Estimates for ideal, clean interfaces

Compound, Theory, Remark, Ideal work of separation [J/m²]
cubic CoSi2(111)/orthorhombic NiSi(001), surrogate r²SCAN+rVV10, -, 2.93
orthorhombic TiSi(001)/hexagonal Pd2Si(0001), surrogate r²SCAN+rVV10, -, 3.06
tetragonal TiAlN2(001) [rock salt (100)]/tetragonal Cu2CdSiTe4(001), surrogate r²SCAN+rVV10, this method failed a lab check: work of separation, 1.06
Ce(001) in contact with CaTiO3(100), surrogate r²SCAN+rVV10, this method failed a lab check: a work of adhesion's change between two substrates, 2.03
Pm-3m RbAu(110) on Fd-3m ZnCr2O4(100), surrogate r²SCAN+rVV10, -, 1.39
cubic VN(100)/cubic ZrB12(110), surrogate r²SCAN+rVV10, -, 2.38
trigonal Ag2F(10-10)/cubic ZnS(110), surrogate r²SCAN+rVV10, this method failed a lab check: work of separation, 0.86
rhombohedral RbHoO2(10-14)/tetragonal CaZnF4(001), surrogate r²SCAN+rVV10, -, 0.82
cubic MgS(100)/rhombohedral ZnGeO3(0001), surrogate r²SCAN+rVV10, -, 0.61
tetragonal ZnF2(100)/cubic NaH(100), surrogate r²SCAN+rVV10, -, 0.51
Pm-3m MgPd(100) on P-6m2 MoC(10-10), surrogate r²SCAN+rVV10, -, 3.41
orthorhombic Nb2B3(010)/monoclinic LuNbO4(110), surrogate r²SCAN+rVV10, this method failed a lab check: work of separation, 1.45
rhombohedral Pd20Te7(01-12)/tetragonal V3B2(110), surrogate r²SCAN+rVV10, -, 4.26
P21/c As2S3(010) on F-43m TiNiSn(110), surrogate r²SCAN+rVV10, -, 1.84
hexagonal Ta3AlC2(0001)/trigonal Ta2N(11-2-1), surrogate r²SCAN+rVV10, -, 5.14
cubic Pb(111)/cubic VRh3(111), surrogate r²SCAN+rVV10, -, 2.6
cubic Si(110)/orthorhombic Ge2ON2(110), surrogate r²SCAN+rVV10, -, 2.24
orthorhombic ZrSi2(021)/tetragonal Ti2N(110), surrogate r²SCAN+rVV10, -, 3.72
hexagonal Pd2Si(10-10)/cubic PbS(100), surrogate r²SCAN+rVV10, this method failed a lab check: work of separation, 1.25
tetragonal TiAl(110)/orthorhombic K2PtS2(001), surrogate r²SCAN+rVV10, this method failed a lab check: work of separation, 0.31
Fm-3m Pt(111) on Pm-3m LaCd(111), surrogate r²SCAN+rVV10, -, 3.86
cubic Ti3InN(100)/cubic ZnFe2O4(100), surrogate r²SCAN+rVV10, this method failed a lab check: work of separation, 4.12
Tl(0001) on HfC(001) (rock salt structure), surrogate r²SCAN+rVV10, "this method has passed no lab check, and failed one on pairs that react", 1.16
tetragonal Ti5Te4(110)/cubic Co2MnSn(111), surrogate r²SCAN+rVV10, -, 2.32